Machine-learning estimates for known or invented materials (not first-principles results).

[ML-r2SCAN with HSE06 band edges] Sc3CoC4/Cd2SeTe(110) metal-semiconductor junction (remark: this method failed a lab check): n-type Schottky barrier = -0.29 eV
[ML-r2SCAN with HSE06 band edges] Ti3Sb/ZnTe(001) metal-semiconductor junction (remark: this method failed a lab check): n-type Schottky barrier = 1.20 eV
[ML-r2SCAN with HSE06 band edges] Mg2Au on GaN(000-1) (remark: this method failed a lab check): n-type Schottky barrier = 0.84 eV
[ML-r2SCAN with HSE06 band edges] Hf2Ga3/Si(111) metal-semiconductor junction (remark: this method failed a lab check): n-type Schottky barrier = 0.39 eV